Machine-learning estimates, not calculations

With estimated HSE06, we obtain for a Co–C defect pair (Co_{Si}–C_{Si}) in zinc blende Si0.5Ge0.5 in F-43m (alloy in an ordered configuration) an association energy for Fermi level in the middle of the gap (> 0 is attractive) of 0.14 eV. Calculations on a Ti–Na defect pair (Ti_{Si}–Na_{Si}) in β-silicon nitride with ML-predicted HSE06 yield an association energy for neutral pair from neutral constituents (> 0 is attractive) of 0.52 eV. With ML-estimated HSE06, we obtain for a Zr–I defect pair (Zr_{Si}–I_{O}) in alpha-quartz silica in P3221 an association energy for neutral pair from neutral constituents (> 0 is attractive) of 0.96 eV. Calculations on a Si–F defect pair (Si_{S}–F_{S}) in sphalerite (zinc sulfide) with ML-predicted HSE06 (remark: shallow levels aren't counted) yield a trap depth Ec − Et (+1/0) of 2.17 eV. With ML-HSE06, we obtain for a P–Mn defect pair (P_{Si}–Mn_{Hf}) in tetragonal hafnium silicate in I41/amd (remark: shallow levels aren't counted) a trap level Et − Ev (-1/-3) of 6.19 eV. Calculations on a vacancy of Ti next to a vacancy of Ti in rutile TiO2 in P42/mnm with estimated HSE06 yield an association energy for V_{Ti} (q = -4) + V_{Ti} (q = 0) -> (V_{Ti}-V_{Ti}) (q = -4) (> 0 is attractive) of 0.48 eV. With surrogate r2SCAN, we obtain for diffusion of Ta-site Zr via Ta vacancies in rock salt tantalum carbide a migration barrier of 5.14 eV. Calculations on a Zr–Ti defect pair (Zr_{Zn}–Ti_{Zn}) in monoclinic IGZO in P2/m (alloy in an ordered configuration) with ML-estimated HSE06 yield an association energy for neutral pair from neutral constituents (> 0 is attractive) of -0.7 eV. With ML-HSE06, we obtain for a Sc–Re defect pair (Sc_{Al}–Re_{Al}) in alpha-alumina an association energy for Re_{Al} (q = -1) + Sc_{Al} (q = 0) -> (Re_{Al}-Sc_{Al}) (q = -1) (> 0 is attractive) of 0.51 eV. Calculations on a N–Li defect pair (N_{i}–Li_{i}) in alpha-gallium nitride with surrogate HSE06 (remark: shallow levels aren't counted) yield a trap level Et − Ev (+1/0) of 1.72 eV. Calculations on a N–Li defect pair (N_{i}–Li_{Hf}) in m-hafnium oxide with ML-predicted HSE06 yield an association energy for Li_{Hf} (q = 0) + N_{i} (q = +2) -> (Li_{Hf}-N_{i}) (q = +2) (> 0 is attractive) of 2.96 eV. Calculations on diffusion of C-site Cr via C vacancies in 4H-silicon carbide (q=+1) with ML-estimated r2SCAN yield a migration barrier of 5.1 eV. Calculations on W_{i} migration in tetragonal strontium titanate (q=+3) with surrogate r2SCAN yield a migration barrier of 2.3 eV. Calculations on a Ga–As defect pair (Ga_{Al}–As_{N}) in wurtzite aluminum nitride in P63mc with ML-predicted HSE06 yield an association energy for Fermi level at the valence band maximum (> 0 is attractive) of 0.4 eV. With ML-predicted HSE06, we obtain for a H–Cu defect pair (H_{i}–Cu_{i}) in diamond cubic silicon an association energy for neutral pair from neutral constituents (> 0 is attractive) of 1.68 eV. Calculations on interstitial vanadium (V, which isn't a vacancy) next to interstitial vanadium (V, which isn't a vacancy) in CaF2 in Fm-3m with ML-estimated HSE06 yield an association energy for vanadium_{i} (q = 0) + vanadium_{i} (q = +1) -> (vanadium_{i}-vanadium_{i}) (q = +1) (> 0 is attractive) of 1.05 eV. With surrogate r2SCAN, we obtain for diffusion of Se-site S via Se vacancies in zinc blende ZnSe (q=0) a migration barrier of 2.2 eV. With ML-HSE06, we obtain for a Zr–As defect pair (Zr_{Ga}–As_{O}) in beta-gallium oxide an association energy for As_{O} (q = +3) + Zr_{Ga} (q = +1) -> (As_{O}-Zr_{Ga}) (q = +4) (> 0 is attractive) of -1.26 eV. With ML-estimated HSE06, we obtain for a Ge–Ga defect pair (Ge_{Hf}–Ga_{Hf}) in monoclinic ordered Hf0.5Zr0.5O2 in Pc (alloy in an ordered configuration) an association energy for Ga_{Hf} (q = 0) + Ge_{Hf} (q = 0) -> (Ga_{Hf}-Ge_{Hf}) (q = 0) (> 0 is attractive) of 0.41 eV. Calculations on Pd migration by the interstitial mechanism in BN in F-43m (zinc-blende, charge +1) with ML-predicted r2SCAN yield a migration barrier of 0.97 eV. Calculations on a S–Ga defect pair (S_{O}–Ga_{Mg}) in rock salt magnesium oxide with ML-predicted HSE06 (remark: shallow levels aren't counted) yield a trap level Et − Ev (+3/+1) of 0.04 eV. Calculations on Mg on Zn's site next to interstitial Ni in wurtzite ZnO in P63mc with ML-predicted HSE06 yield an association energy for Mg_{Zn} (q = 0) + Ni_{i} (q = 0) -> (Mg_{Zn}-Ni_{i}) (q = 0) (> 0 is attractive) of 0.03 eV. With ML-HSE06, we obtain for a Ni–In defect pair (Ni_{Y}–In_{Y}) in C-type yttrium oxide an association energy for In_{Y} (q = 0) + Ni_{Y} (q = 0) -> (In_{Y}-Ni_{Y}) (q = 0) (> 0 is attractive) of 0.2 eV. Calculations on Co_{i} migration in bixbyite scandium oxide (q=+1) with ML-HSE06 yield a migration barrier of 1.36 eV.